# ML estimates

1. SrGe2O5 in Cmce: ML-r2SCAN high-frequency dielectric constant ε∞ 3.62
2. Rb2CrMoO4F6 in P-1: ML-HSE06 high-frequency dielectric constant ε∞ 2.40
3. calcium manganese selenide (CaMnSe2) in P3m1: ML-r2SCAN electronic dielectric permittivity εel (r2SCAN meta-GGA) 5.22
4. calcium cobalt manganese oxide (CaCo2Mn2O8) in Imm2: ML-r2SCAN+U and HSE06 high-frequency dielectric constant ε∞ 5.40